Output of a DFT surrogate for materials that may not exist (not simulated directly):

* Ag2U2O7 in P-1: ML-r2SCAN shifted to the HSE06 gap refractive index at 589 nm 2.30
* Be2Al18IrPt4 in Cmcm: ML-r²SCAN interband contribution to ε2 at 0.75 eV 57
* film of CaSe (100) (Fm-3m) on LiAlSi (100) (F-43m): ML-r2SCAN+rVV10 smallest cross-interface atomic separation 2.51 Å
* tetragonal In1 Pt5 V1 in P4/mmm: ML-r²SCAN interband contribution to ε2 at 1 eV 41.8